| Compound | Functional | Remark | Electron barrier [eV] |
|---|---|---|---|
| a-Si₀.₈Nd₀.₂O₁.₉/GaN interface | ML-r2SCAN with hybrid band edges | a learned potential made the glass; this method failed a lab check; 4f levels left out | 3.5 |
| amorphous Ga0.9Zr0.1O1.13N0.28 on Ge | ML-r2SCAN with hybrid band edges | a learned potential made the glass; this method failed a lab check | 0.5 |
| amorphous Hf0.9Pb0.1O2 on 4H-SiC | ML-r2SCAN with hybrid band edges | a learned potential made the glass; this method failed a lab check | 0.5 |
| a-Tm₂Si₂O₇/1L-WSe₂ interface | ML-r2SCAN with hybrid band edges | a learned potential made the glass; this method failed a lab check; 4f levels left out | 2.0 |
| amorphous Be0.9Si0.1O1.1 on 4H-SiC | ML-r2SCAN with hybrid band edges | a learned potential made the glass; this method failed a lab check | 2.2 |
| a-Sc₀.₉Ti₀.₁O₁.₅₅/SiGe₃ interface | ML-r2SCAN with hybrid band edges | a learned potential made the glass; this method failed a lab check | 2.0 |
| a-Ca₀.₈Ba₀.₂O/Ge interface | ML-r2SCAN with hybrid band edges | a learned potential made the glass; this method failed a lab check | 1.9 |
| amorphous Ti0.7Ge0.3O2 on InGaAs2 | ML-r2SCAN with hybrid band edges, after melting in r2SCAN | this method failed a lab check | 1.8 |
| a-Zr₀.₈Sc₀.₂O₁.₃₈N₀.₃₅/GaN interface | ML-r2SCAN with hybrid band edges | a learned potential made the glass; this method failed a lab check | 0.9 |
| a-B₀.₈Er₀.₂O₁.₅/GaN interface | ML-r2SCAN with hybrid band edges | a learned potential made the glass; this method failed a lab check; 4f levels left out | 3.8 |
| a-Y₀.₈Mg₀.₂O₁.₄/1L-MoS₂ interface | ML-r2SCAN with hybrid band edges | a learned potential made the glass; this method failed a lab check | 3.4 |
| a-Ti₀.₇Al₀.₃O₁.₅₉N₀.₁₈/1L-MoS₂ interface | ML-r2SCAN with hybrid band edges | a learned potential made the glass; this method failed a lab check | 0.7 |
| a-Ga₀.₆Ta₀.₄O₁.₉/GaN interface | ML-r2SCAN with hybrid band edges | a learned potential made the glass; this method failed a lab check | 1.5 |
| amorphous Nb2Si2O9 on 4H-SiC | ML-r2SCAN with hybrid band edges | a learned potential made the glass; this method failed a lab check | 0.5 |
| a-HfO₂/InAs interface | ML-r2SCAN with hybrid band edges | a learned potential made the glass; this method failed a lab check | 3.4 |
| amorphous Ta0.7Ho0.3O2.2 on monolayer MoTe2 | ML-r2SCAN with hybrid band edges | a learned potential made the glass; this method failed a lab check; 4f levels left out | 1.1 |
| a-Al₀.₆Ta₀.₄O₁.₃₈N₀.₃₅/1L-MoS₂ interface | ML-r2SCAN with hybrid band edges | a learned potential made the glass; this method failed a lab check | 1.4 |
| a-Ga₀.₈Zr₀.₂O₁.₆/InP interface | ML-r2SCAN with hybrid band edges | a learned potential made the glass; this method failed a lab check | 1.0 |
| a-Pr₀.₈Sn₀.₂O₁.₆/4H-SiC interface | ML-r2SCAN with hybrid band edges | a learned potential made the glass; this method failed a lab check; 4f levels left out | -0.4 |
| a-B₀.₇Si₀.₃O₁.₆₅/1L-WSe₂ interface | ML-r2SCAN with hybrid band edges | a learned potential made the glass; this method failed a lab check | 2.8 |
| amorphous B2Sr2O5 on monolayer WSe2 | ML-r2SCAN with hybrid band edges | a learned potential made the glass; this method failed a lab check | 3.0 |
| a-Ca₀.₉Ti₀.₁O₁.₁/GaN interface | ML-r2SCAN with hybrid band edges | a learned potential made the glass; this method failed a lab check | 1.3 |
| a-Hf₂La₂O₇/3C-SiC interface | ML-r2SCAN with hybrid band edges | a learned potential made the glass; this method failed a lab check | 2.9 |
| a-Tm₀.₉Ti₀.₁O₁.₅₅/InAlAs₂ interface | ML-r2SCAN with hybrid band edges | a learned potential made the glass; this method failed a lab check; 4f levels left out | 1.7 |